Ta<sub>4</sub>Tc<sub>2</sub>B<sub>3</sub>Ir<sub>3</sub> (Fm-3m) / ML-r2SCAN / formation energy per atom: -0.6 eV per atom
PrTb<sub>2</sub>Cs<sub>3</sub>F<sub>12</sub> (R3) / ML-r2SCAN+rVV10 / formation energy per atom: -3.9 eV per atom
rubidium niobate (P2/c) / ML-r2SCAN / formation energy per atom: -2.7 eV per atom
B<sub>24</sub>CuIr<sub>7</sub>Te<sub>48</sub> (Cm) / ML-r2SCAN+rVV10 / formation energy per atom: 0.0 eV per atom